These calculated values have been blurred a little, so none is exact

Calculations on He migration by the interstitial mechanism in SiGe (space group F-43m) (ordered zinc-blende, charge 0) with approximate DFT-r2SCAN yield a migration barrier for 3D diffusion of 0.94 eV.
With approximate DFT-r2SCAN, we obtain for K interstitial migration in zinc telluride (singly positive) (remark: The lowest form's or the saddle's largest moves, in the smaller cell and then in HSE06, add up to over 0.8 Å, so HSE06's value is less sure) a migration barrier for 3D diffusion of 1.5 eV.